| Formula | Symmetry | Method | DOS(EF) [per eV per atom] |
|---|---|---|---|
| In4Ga4Si | I4/mmm, #139 | ML-r²SCAN | 0.410 |
| Co9GeAs7P2 | Immm, #71 | ML-r²SCAN | 0.350 |
| Mg12Zr6Mn3Pt8 | P21/m, #11 | ML-r²SCAN | 0.478 |
| PdAu8Ca6 | I-42d, #122 | ML-r²SCAN | 0.367 |
| Mn2La4Sb3N2 | I4/mmm, #139 | ML-r2SCAN+rVV10 | 0.265 |
| Sc3PSe2 | C2/c | ML-r²SCAN | 0.466 |
| TiMn2Pt | F-43m, #216 | ML-r²SCAN | 0.595 |
| Pt3TaZn4 | Pmmm, #47 | ML-r²SCAN | 0.330 |
| La2VRh3 | P4/mmm, #123 | ML-r²SCAN | 0.72 |
| Ba2Cu5Si3 | Ibam | ML-r²SCAN | 0.446 |
| PdRu4B4 | P42/n, #86 | ML-r²SCAN | 0.655 |
| CaScAs | P4/nmm, #129 | ML-r2SCAN+rVV10 | 0.410 |